These calculated values have been blurred a little, so none is exact

C (space group Fd-3m), Sn_C-C_i pair / approximate HSE06 (remark: Sn_C–C_i(0) may not be converged; Sn_C–C_i(-1) may not be converged) / transition level above valence band (0/-1): 3.14 eV
InGaZnO4 (space group P2/m), interstitial Ge atoms [+2], ordered crystalline / approximate HSE06 / migration barrier (along [0 1 0]): 1.92 eV
SiO2 (space group P3221), Zr interstitial carrying total charge +2, α-quartz, unpaired electrons: 2 / approximate HSE06 / long-range migration barrier (along [0 0 1]): 0.11 eV
wurtzite AlN, vacant nitrogen site beside oxygen substituting for nitrogen / approximate HSE06 / charge-neutral pair binding energy: 2.19 eV
fcc Au, interstitially diffusing H / approximate r2SCAN / migration energy (in all three dimensions): 0.04 eV
bixbyite In2O3 (space group Ia-3), C occupying one O site directly beside F at an interstitial site / approximate HSE06 (remark: C_O–F_i(+3) can rearrange into a lower defect; C_O–F_i(+3) may not be converged; C_O–F_i(+2) can rearrange into a lower defect) / thermodynamic +3/+2 level above the valence band: 2.01 eV
LaAlO3 (space group R-3c), S on the O site paired with a O vacancy [+2], rhombohedral / approximate r2SCAN / hopping barrier for long-range diffusion (in all three dimensions): 1.39 eV
α-Al2O3 (space group R-3c), single Cl atom replacing O immediately neighbouring a vacant Al site / approximate HSE06 (remark: Cl_O–v_Al(+3) can rearrange into a lower defect; Cl_O–v_Al(+2) can rearrange into a lower defect; Cl_O–v_Al can rearrange into a lower defect) / CBM-referenced depth of ε(+3/+2): 7.28 eV